ML-r²SCAN gives ZrMgCu (I4mm) a bulk modulus of 84 GPa.

ML-r²SCAN predicts that Ac2TiS5 (No. 62) has a bulk modulus of 70 GPa.